Predictions of a model fitted to DFT for known or invented materials

At the ML-DFT-r2SCAN level, Tl2PdF6 (Fm-3m) shows a minimum lattice thermal conductivity κ_min of 0.405 W/(m·K).

According to ML-r2SCAN with HSE06 band edges, VP4/BP (110) (remark: this method failed a lab check) has a Schottky barrier height for holes of 0.81 eV.

According to ML-DFT-r2SCAN, Sc3NiIr2Sn3 (P-62m) has a Poisson coefficient of 0.283.

According to ML-r2SCAN+U shifted to the HSE06 gap, NaY2TlCrF13 (P-1) has a refractive index extrapolated to infinite wavelength of 1.514.